{"compound": "Sr9Sc6P20", "space_group": "Fdd2", "method": "ML-r2SCAN+rVV10", "mh [m_0]": 2.12}
{"compound": "Mo-terminated CuAl2-type Mo2B (001)–In (101) interface", "method": "ML-r2SCAN+rVV10", "remark": "this method failed a lab check", "work of separation (WoS) [J m-2]": 3.04}
{"compound": "SnGeTeS glass (atomic ratio Sn:Ge:Te:S = 9:16:63:12)", "method": "ML-r2SCAN+rVV10", "remark": "a learned potential made the glass", "per-atom formation energy [eV atom⁻¹]": -0.02}
{"compound": "junction between In0.6875Al0.3125As and CdS, strained to InP (001)", "method": "ML-HSE06 + SOC", "remark": "this method failed a lab check", "electron barrier from the first layer into the second layer [eV]": -0.23}
{"compound": "Pt4PdAg5Be4", "space_group": "P2_12_12", "method": "ML-r2SCAN", "shear modulus [GPa]": 57}
{"compound": "W7Mn", "space_group": "Im-3m", "system": "(211) slab", "method": "ML-r2SCAN", "surface energy σ [J m-2]": 3.57}
{"compound": "ZnSrGeSe4", "space_group": "Ama2", "method": "ML-r2SCAN+rVV10", "remark": "without LO-TO splitting", "highest phonon wavenumber at q = 0 (without LO–TO splitting) [1/cm]": 300}
{"compound": "Mg2Sn2AsP3", "space_group": "C2", "method": "ML-r2SCAN and r2SCAN+rVV10", "high-frequency dielectric constant ε∞": 8.5}
{"compound": "Cs2Er3SnSb4Au4", "space_group": "P1", "method": "ML-r2SCAN", "bulk modulus B [GPa]": 37.6}
{"compound": "Na2Si2Se5", "space_group": "P4bm", "method": "ML-r2SCAN+rVV10", "bulk modulus B [GPa]": 20.9}
{"compound": "Y–Si–Al–O–N glass (17 at.% Y, 14.9 at.% Si, 10.6 at.% Al, 30.5 at.% O and 27.1 at.% N)", "method": "ML-r2SCAN+rVV10", "remark": "a learned potential made the glass", "mass density [g/cm^3]": 4.00}
{"compound": "NbInSr2O6", "space_group": "Fm-3m", "system": "(100) slab", "method": "an ML model of the study of adsorption in HSE06 (starting from r2SCAN's structures)", "hybrid-DFT (HSE06) adsorption energy for *H [eV]": 0.03}
{"compound": "PdGeSiP3", "space_group": "Cm", "method": "ML-r2SCAN", "remark": "without LO-TO splitting", "highest phonon wavenumber at q = 0 (without LO–TO splitting) [1/cm]": 492}
{"compound": "Ni2GaNb4Ti4Mg", "space_group": "Pm", "method": "ML-r2SCAN", "estimated energy band gap [eV]": 0.00}
{"compound": "amorphous HfO2 covered by RuRe", "method": "ML-r2SCAN", "remark": "a learned potential made the glass", "unrelaxed W_sep [J m-2]": 2.23}
{"compound": "B1 NaH (100)/cubic AlP (100) interface", "method": "ML-r2SCAN+rVV10", "remark": "this method failed a lab check", "work of interfacial separation [J m-2]": 1.05}